Estimated by a model fitted to DFT

With surrogate r²SCAN+rVV10, we obtain for the Ga2Se3(010)/Li2S(110) interface a separation work of 0.95 J/m^2.

Calculations on the Mn3Ga(001)/Sr2Sn(001) interface with surrogate r²SCAN+rVV10 (remark: this method failed a lab check: work of separation) yield a separation work of 1.46 J/m^2.

Calculations on the Ni3C(01-12)/Ti2O3(0001) interface with surrogate r²SCAN+rVV10 yield a separation work of 3.24 J/m^2.

Calculations on the Sc2O2S(0001)/ilmenite-type CaSnO3(01-12) interface with surrogate r²SCAN+rVV10 yield a separation work of 1.32 J/m^2.

With surrogate r²SCAN+rVV10, we obtain for the Bi2Sn2O7(110)/SrO(100) interface a separation work of 1.01 J/m^2.

Calculations on the Pd2Ge(10-10)/VTc(100) interface with surrogate r²SCAN+rVV10 yield a separation work of 4.28 J/m^2.

Calculations on the TaSi2(0001)/Hf(0001) interface with surrogate r²SCAN+rVV10 yield a separation work of 4.57 J/m^2.

Calculations on the MgCl2(0001)/HfSiO4(101) interface with surrogate r²SCAN+rVV10 yield a separation work of 0.42 J/m^2.

With surrogate r²SCAN+rVV10, we obtain for P-6m2 NbN(10-12) on Pm-3m NbRh3(100) a separation work of 4.62 J/m^2.

Calculations on the wurtzite CuI(10-10)/SrF2(111) interface with surrogate r²SCAN+rVV10 yield a separation work of 0.28 J/m^2.

With surrogate r²SCAN+rVV10, we obtain for the Ni3Sn4(001)/TbAs(100) interface a separation work of 1.33 J/m^2.

Calculations on the PrCd(111)/t-ZrO2(001) interface with surrogate r²SCAN+rVV10 (remark: this method failed a lab check: work of separation) yield a separation work of 1.34 J/m^2.

Calculations on the LiPd(10-10)/TeO2(100) interface with surrogate r²SCAN+rVV10 (remark: this method failed a lab check: work of separation) yield a separation work of 1.96 J/m^2.

With surrogate r²SCAN+rVV10, we obtain for the Sc2C(01-11)/NaLuS2(10-14) interface (remark: this method failed a lab check: work of separation) a separation work of 0.89 J/m^2.

With surrogate r²SCAN+rVV10, we obtain for the RbO(013)/Bi2OS2(001) interface a separation work of 0.2 J/m^2.

With surrogate r²SCAN+rVV10, we obtain for the Si2N2O(100)/Zn2PN3(100) interface a separation work of 1.17 J/m^2.

With surrogate r²SCAN+rVV10, we obtain for Fm-3m CsF(100) on Ia-3 AgSbF6(100) a separation work of 0.65 J/m^2.

With surrogate r²SCAN+rVV10, we obtain for the LaNi2(100)/YZn(100) interface a separation work of 2.83 J/m^2.

With surrogate r²SCAN+rVV10, we obtain for the Sc2C(01-11)/Ni(100) interface a separation work of 3.59 J/m^2.

Calculations on the BaPd(010)/Sc4C3(100) interface with surrogate r²SCAN+rVV10 (remark: this method failed a lab check: work of separation) yield a separation work of 1.03 J/m^2.

Calculations on the Cu(100)/MgAs4(100) interface with surrogate r²SCAN+rVV10 (remark: this method failed a lab check: work of separation) yield a separation work of 1.49 J/m^2.

With surrogate r²SCAN+rVV10, we obtain for R-3m RbLaSe2(11-20) on R-3 Y6WO12(10-11) a separation work of 1.16 J/m^2.

With surrogate r²SCAN+rVV10, we obtain for the YSi(001)/Sn(110) interface a separation work of 1.65 J/m^2.

With surrogate r²SCAN+rVV10, we obtain for Fd-3m LaRu2(110) on Pnma GeSe(001) (remark: this method failed a lab check: work of separation) a separation work of 2.04 J/m^2.